Task: estimate the ML-r²SCAN result for an isolated Zr impurity in copper.
Answer: heat of solution from its element 0.72 eV

Task: estimate the ML-r²SCAN+rVV10 result for hexagonal WC(10-10) on a B2 TbMg(110) substrate (remark: this method failed a lab check).
Answer: work of separation 3.75 J/m²